Surrogate-model predictions

## Pnma CoB(210)/I4/mmm XeF₂(101)
surrogate r2SCAN+rVV10 results
remark: this method failed a lab check: work of separation
work of separation W_sep: 1.97 J/m2

## P4₂/nmc ZrO₂(001)/Pm3̄m K₃OI(100)
surrogate r2SCAN+rVV10 results
work of separation W_sep: 1.79 J/m2

## Pm3̄m TiRe(110)/R3̄ BiI₃(011̄2)
surrogate r2SCAN+rVV10 results
remark: this method failed a lab check: work of separation
work of separation W_sep: 2.12 J/m2

## Cmcm LaRh(001)/P4̄2₁c Pd₄S(100)
surrogate r2SCAN+rVV10 results
work of separation W_sep: 3.22 J/m2

## Pm3̄m YZn(100)/Fm3̄m Co₂MnSi(211)
surrogate r2SCAN+rVV10 results
work of separation W_sep: 3.34 J/m2

## P4₂/mnm MgF₂(110)/Fd3̄m Ge(100)
surrogate r2SCAN+rVV10 results
work of separation W_sep: 0.55 J/m2

## P4/mmm TaRu(110)/Pbcn FeAl₃Si₂(001)
surrogate r2SCAN+rVV10 results
work of separation W_sep: 4.14 J/m2

## Pm3̄m SmRh(110)/C2/m In₂Ge₂O₇(010)
surrogate r2SCAN+rVV10 results
remark: this method failed a lab check: work of separation
work of separation W_sep: 2.85 J/m2